Estimates for ideal, clean interfaces

Compound & Theory & Remark & Work of separation [J/m^2] \\
\hline
I41md NbP(001) on R-3m KErTe2(11-20) & ML-r²SCAN+rVV10 & this method failed a lab check: work of separation & 1.64 \\
rhombohedral Ti$_5$Al$_2$C$_3$(0001) deposited on hexagonal WS$_2$(0001) & ML-r²SCAN+rVV10 & this method failed a lab check: work of separation & 2.43 \\
rhombohedral BaGeF$_6$(11$\bar{2}$0) deposited on trigonal CaMg$_2$Bi$_2$(0001) & ML-r²SCAN+rVV10 & - & 0.58 \\
tetragonal CoSn$_2$(101) deposited on cubic GaSb(110) & ML-r²SCAN+rVV10 & this method failed a lab check: work of separation & 0.88 \\
P-3m1 Ta2C(01-11) on Fm-3m NbN(100) & ML-r²SCAN+rVV10 & - & 2.86 \\
Fd-3m LiGa(111) on P63/mmc Ru(0001) & ML-r²SCAN+rVV10 & - & 2.64 \\
Cmcm NbB(010) on R-3c TeO3(01-12) & ML-r²SCAN+rVV10 & this method failed a lab check: work of separation & 7.12 \\
orthorhombic Cu$_3$AsS$_4$(010) deposited on chalcopyrite-type CuPN$_2$(110) & ML-r²SCAN+rVV10 & - & 1 \\
P-3m1 CaI2(0001) on P-1 CaGe2O5(010) & ML-r²SCAN+rVV10 & - & 0.18 \\
orthorhombic V$_2$C(110) deposited on face-centered cubic Pb(110) & ML-r²SCAN+rVV10 & - & 3.13 \\
orthorhombic Sc$_2$S$_3$(001) deposited on orthorhombic Sr$_2$SnS$_4$(100) & ML-r²SCAN+rVV10 & - & 0.77 \\
Pd(001)–SnO(001) interface & ML-r²SCAN+rVV10 & this method failed a lab check: a work of adhesion's change between two substrates & 2.28 \\
cubic Pd$_3$Sn(110) deposited on cubic ZnS(110) & ML-r²SCAN+rVV10 & this method failed a lab check: work of separation & 1.51 \\
Fm-3m Yb(111) on P42/nmc Nb4O5(201) & ML-r²SCAN+rVV10 & - & 1.74 \\
monoclinic Ni$_3$Sn$_4$(100) deposited on hexagonal Tb(0001) & ML-r²SCAN+rVV10 & - & 3.41 \\
B2 NdZn(111) deposited on cubic TiPtSn(100) & ML-r²SCAN+rVV10 & this method failed a lab check: work of separation & 2.66 \\